# Approximate values from a learned model for known or invented materials

With ML-r²SCAN, we obtain for Ge3PtZr (#10) an elastic stiffness constant C11 of 200 GPa.
Calculations on Cl4FrRbSe (#139) with ML-r2SCAN+rVV10 yield a valence-band separation E_v1 − E_v2 of 0.912 eV.
With ML-r²SCAN, we obtain for La6Mg7Zn3CuPt3 (P1) an elastic stiffness constant C11 of 81 GPa.
Calculations on Ge4La2Pd3Te (#115) with ML-r²SCAN yield a formation energy with SOC of -0.82 eV atom⁻¹.
With ML-r2SCAN with HSE06 band edges, we obtain for Ta2Ni on GaN(10-10) (remark: this method failed a lab check) a p-type Schottky barrier of 2.44 eV.
Calculations on BaSrNiO3 (Pc) (at 300 K) with ML-r2SCAN+U yield a median free path ℓ of the phonons that carry heat of 19.0 nm.
With ML-r²SCAN, we obtain for BiRuO4 (P2/c) (at 300 K) a phononic thermal diffusivity of 1.21 mm²/s.
With ML-r²SCAN, we obtain for Pr2CaSnN (P4/mmm) a percentage of solar radiation absorbed by an opaque slab of 58.4 %.